Machine-learning estimates for real and hypothetical materials (not first-principles results)

[ML-r²SCAN] La2Pd15Ag2 (R-3m): ΔHf (incl. SOC) = -0.36 eV atom⁻¹